Surrogate-model predictions

P4/mmm FePt(100)/Ccce AuSn4(001) interface
functional: ML-estimated r2SCAN+rVV10
work of separation: 2.92 J/m²

F-43m ZnSe(110)/I4/mmm OsAl2(001) interface
functional: ML-estimated r2SCAN+rVV10
work of separation: 1.1 J/m²

P-6m2 WC(10-10)/P-421c Pd4Se(110) interface
functional: ML-estimated r2SCAN+rVV10
work of separation: 3.52 J/m²

Cmcm ScSi(010) on Fddd RuAl2(001)
functional: ML-estimated r2SCAN+rVV10
remark: this method failed a lab check: work of separation
work of separation: 2.41 J/m²

P4/mmm CuAu(110)/P213 PdGa(111) interface
functional: ML-estimated r2SCAN+rVV10
work of separation: 2.69 J/m²

MoSi-terminated Mo3Si(001) with a CuPd(110) overlayer
functional: ML-estimated r2SCAN+rVV10
remark: this method has passed no lab check, and failed one on pairs that react
work of separation: 3.92 J/m²

La(001) on BaO(110) (rock salt structure)
functional: ML-estimated r2SCAN+rVV10
remark: this method failed a lab check: a work of adhesion's change between two substrates
work of separation: 1.44 J/m²

Cmcm YSi(010)/Fm-3m Pt(100) interface
functional: ML-estimated r2SCAN+rVV10
work of separation: 4.54 J/m²

Fm-3m Ir(100) on Cmcm Hf3AlN(010)
functional: ML-estimated r2SCAN+rVV10
work of separation: 6.47 J/m²

Cc Cu2GeS3(010)/Fd-3m Bi2Sn2O7(110) interface
functional: ML-estimated r2SCAN+rVV10
work of separation: 0.77 J/m²

Fm-3m TiN(100)/I-4 ZnIn2Se4(100) interface
functional: ML-estimated r2SCAN+rVV10
remark: this method failed a lab check: work of separation
work of separation: 0.62 J/m²

C2/c Pd5B2(201)/Pm-3m MgPd(100) interface
functional: ML-estimated r2SCAN+rVV10
work of separation: 2.95 J/m²

Pnma HfSi(210)/Fd-3m Bi2Ir2O7(100) interface
functional: ML-estimated r2SCAN+rVV10
work of separation: 2.98 J/m²

Pm-3m LaCd(100)/Pnma LaLuO3(100) interface
functional: ML-estimated r2SCAN+rVV10
remark: this method failed a lab check: work of separation
work of separation: 1.47 J/m²

I4/mcm Mo5Si3(100) on I4/m Ta4N5(001)
functional: ML-estimated r2SCAN+rVV10
work of separation: 2.99 J/m²

I4/mcm Zr2Si(101)/I4/mcm TlInTe2(110) interface
functional: ML-estimated r2SCAN+rVV10
remark: this method failed a lab check: work of separation
work of separation: 1.82 J/m²